According to ML-r2SCAN+D4, CaMn₄P₁₂ [#204] has a shear elastic modulus of 92 GPa.

At the ML-r2SCAN+rVV10 with HSE06 band edges level, a Mg-on-Se antisite in MgSe₂ [#58] (remark: further charges may be stable) shows a charge-state transition level (-1/0) referenced to the VBM of 1.53 eV.

According to ML-r2SCAN+rVV10, IrBi2 [P21/c] has a plasma frequency of 1.00 eV.

At the ML-r2SCAN+rVV10 with HSE06 band edges level, HfO₂(101) [P4₂/nmc] grown on ScAlN₂(100) [Pmc2₁] [wurtzite (11-20)] shows a band offset VBM(HfO₂) − VBM(ScAlN₂) of -1.89 eV.

At the ML-r2SCAN+rVV10 level, Sn2Cr3Te6 [C2/m] shows a plasma frequency of 2.20 eV.

According to ML-r2SCAN meta-GGA, scheelite thorium germanate(110) (from the bulk band edges) has an ionization potential (IP) of 7.35 eV.

At the ML-r2SCAN, without spin-orbit coupling, over all directions level, RbMgV4Cr5S16 [P-1] shows an electron effective mass of 6.2 mₑ.

At the ML-r2SCAN meta-GGA level, BaAu₂Ge₂ [#129] shows a shear elastic modulus of 28.7 GPa.

According to ML-r2SCAN meta-GGA, TaPt₂AsN [#63] (remark: without LO-TO splitting) has a highest-frequency Γ mode without LO–TO splitting of 624 cm^-1.

At the ML-r2SCAN meta-GGA level, RbLi₃GeO₄(001) [#2] (from the bulk band edges) shows an ionization potential (IP) of 4.80 eV.

According to ML-r2SCAN+U, Fr₂AgCoF₆ [#12] (remark: without LO-TO splitting) has a highest-frequency Γ mode without LO–TO splitting of 509 cm^-1.

According to ML-r2SCANh, CaYb₂O₄ [#227] (remark: without LO-TO splitting) has a highest-frequency Γ mode without LO–TO splitting of 568 cm^-1.

According to ML-HSE06 hybrid DFT, BaPb₄O₉ [#150] has a formation energy from the elements of -1.09 eV/atom.

According to ML-GGA-PBEsol, the (10-11) surface of Pt2InSn [P-6m2] has a surface energy σ of 1.26 J/m².

According to ML-r2SCAN+rVV10, a Ho(10-10) [P6₃/mmc]/GeSb₂Te₄(0001) [R-3m] junction (remark: this method failed a lab check) has a work of interfacial separation of 2.24 J/m².

At the ML-r2SCAN meta-GGA level, amorphous Ga74N26 oxide (remark: a learned potential made the glass) shows a dielectric constant κ (static) of 10.2.

At the ML model of a dielectric-dependent hybrid with spin–orbit coupling level, a PbHfO₃/BaSn₀.₂₅Hf₀.₇₅O₃ heterostructure on BaSnO₃(001) (remark: this method failed a lab check) shows a band offset CBM(BaHf₀.₇₅Sn₀.₂₅O₃) − CBM(PbHfO₃) of 1.66 eV.

At the ML-r2SCAN meta-GGA level, TlGe3TaO9 [P-6c2] shows a shear elastic modulus of 37.1 GPa.

According to ML-r2SCAN+U, RaNiAtO₆ [#5] has a hole effective mass mp* of 7.8 mₑ.

At the ML-r2SCAN meta-GGA level, SrAgGa [#187] shows a bulk modulus B0 of 44.0 GPa.

At the ML-r2SCAN meta-GGA level, Mn₂V₁₂GaGe₄(041) [#47] shows an E_ads(N) from r2SCAN of -2.74 eV.

According to an ML model of a dielectric-dependent hybrid with spin–orbit coupling, a β-In₀.₂₅Al₀.₇₅GaO₃/β-In₀.₅Al₁.₅O₃ heterostructure on β-Al₁.₅In₀.₅O₃(010) (remark: this method failed a lab check) has a band offset VBM(β-Al₀.₇₅In₀.₂₅GaO₃) − VBM(β-Al₁.₅In₀.₅O₃) of 0.28 eV.

According to ML-r2SCAN meta-GGA, Er3Pd2Zr9 [Immm] has a plasma frequency of 2.26 eV.

According to ML-r2SCAN meta-GGA, TaV₂Au [#131] has a bulk modulus B0 of 166 GPa.